Calculated results with some random noise added

Formula, Symmetry, System, Functional, Remark, Result
Ge, -, gallium on a lattice site neighboring aluminum on a lattice site, approximate hybrid DFT (HSE06), Al_Ge–Ga_Ge(0) may not be converged, complex binding energy for neutral pair from neutral constituents (> 0 is attractive) 0.07 eV
orthorhombic Si2N2O, -, "beryllium hopping between interstitial positions, doubly positive", approximate hybrid DFT (HSE06), -, migration energy along [0 0 1] 1.61 eV
zinc-blende InP, F-43m, P on In's site next to P on In's site, approximate hybrid DFT (HSE06), -, complex binding energy for Fermi level at the conduction band minimum (> 0 is attractive) 0.51 eV
wurtzite GaN, P63mc, Si on Ga's site next to Sn on Ga's site, approximate hybrid DFT (HSE06), at or just beyond a band edge in HSE06, ε(0/+2) − E_v 3.44 eV